# ML estimates

CdSe/AlP heterojunction, strained to GaSb (110)
functional: ML-HSE06 + spin-orbit coupling
remark: this method failed a lab check
ΔEv (CdSe relative to AlP): -0.48 eV